Calculated results with some random noise added

Q: What does approximate DFT-HSE06 give for the vacancy–C complex (V(N)–C(N)) in wurtzite AlN?
A: The binding energy Eb (energy released on pairing) for (C(N)–V(N)) (q = 0) from C(N) (q = -1) + V(N) (q = +1) is 0.98 eV.

Task: estimate the approximate DFT-HSE06 result for Na on Mg's site next to Na on Mg's site in MgO (Fm-3m).
Answer: binding energy Eb (energy released on pairing) for (Na(Mg)–Na(Mg)) (q = -2) from Na(Mg) (q = -1) + Na(Mg) (q = -1) -0.65 eV

Q: What does approximate DFT-r2SCAN give for diffusion of interstitial Ge in bixbyite Y2O3 (q=+4)?
A: The migration barrier in all three dimensions is 1.74 eV.

Q: What does approximate DFT-HSE06 give for the O–Si complex (O(i)–Si(Hf)) in HfZrO4 (No. 7) (an ordered alloy) (remark: some electrons of Si_Hf–O_i(-4) may be the host's own; Si_Hf–O_i(-4) may not be converged; some electrons of Si_Hf(-2) may be the host's own)?
A: The binding energy Eb (energy released on pairing) for (Si(Hf)–O(i)) (q = -4) from Si(Hf) (q = -2) + O(i) (q = -2) is 0.39 eV.

Q: What does approximate DFT-HSE06 give for Mg on Hf's site next to Sr on Hf's site in HfO2 (Pca21) (remark: the host may rearrange around Mg_Hf–Sr_Hf(0); the host may rearrange around Mg_Hf(0))?
A: The binding energy Eb (energy released on pairing) for neutral pair from neutral constituents is 1.28 eV.

Q: What does approximate DFT-HSE06 give for the W–Mg complex (W(In)–Mg(In)) in c-In2O3?
A: The binding energy Eb (energy released on pairing) for n-type limit, EF = Ec is 1.64 eV.

Q: What does approximate DFT-HSE06 give for the vacancy–Al complex (V(N)–Al(Ga)) in wurtzite GaN?
A: The binding energy Eb (energy released on pairing) for (Al(Ga)–V(N)) (q = +1) from Al(Ga) (q = 0) + V(N) (q = +1) is 0.04 eV.

Task: estimate the approximate DFT-r2SCAN result for diffusion of interstitial Be in bulk 2H-WSe2 (q=+2).
Answer: E_mig within the (0 0 1) plane 0.54 eV

Q: What does approximate DFT-r2SCAN give for diffusion of interstitial Cr in rutile GeO2 (q=+3, unpaired electrons: 3)?
A: The barrier to migration in the [1 0 0] direction is 1.54 eV.

Task: estimate the approximate DFT-HSE06 result for As on Ge's site next to a vacancy of Ge in diamond-cubic Ge (Fd-3m).
Answer: binding energy Eb (energy released on pairing) for (As(Ge)–V(Ge)) (q = -1) from As(Ge) (q = +1) + V(Ge) (q = -2) 1.05 eV

Task: estimate the approximate DFT-HSE06 result for the Si–Cu complex (Si(Ga)–Cu(Ga)) in zinc-blende GaAs (No. 216).
Answer: binding energy Eb (energy released on pairing) for neutral pair from neutral constituents 1.59 eV

Q: What does approximate DFT-HSE06 give for Al on Si's site next to a vacancy of Si in diamond cubic Si (Fd-3m)?
A: The binding energy Eb (energy released on pairing) for (Al(Si)–V(Si)) (q = 0) from Al(Si) (q = -1) + V(Si) (q = +1) is 1.58 eV.